# Predictions of a model fitted to DFT for real and hypothetical materials (not calculations)

[ML-r²SCAN] V2Ga4O11 (R32), Va_V^{0}, V-rich growth conditions: formation energy E_f = 12.67 eV
[ML-r²SCAN] Pd12Ca2Si7 (P-6), Va_Pd^{0}, Pd-rich growth conditions: formation energy E_f = 1.53 eV
[ML-r²SCAN] Ni3GeSi5 (Imm2), neutral Ge vacancy, Ge-rich: formation energy E_f = 0.96 eV
[ML-r2SCAN+rVV10] SmAgSe2 (P-421m), neutral Se vacancy, Se-rich: formation energy E_f = 3.08 eV
[ML-r²SCAN] Hf2La2O7 (Fd-3m), Va_O^{0}, O-rich growth conditions: formation energy E_f = 6.82 eV
[ML-r²SCAN] ordered Al0.25Ga1.75O3 (Cmmm), Va_O^{0}, O-rich growth conditions: formation energy E_f = 4.84 eV
[ML-r²SCAN] Ga9Y5Li2 (P4/nmm), Va_Y^{0}, Y-rich growth conditions: formation energy E_f = 2.62 eV
[ML-r²SCAN] Hf3Ti9GaTe3Se2 (Immm), neutral Se vacancy, Se-rich: formation energy E_f = 4.12 eV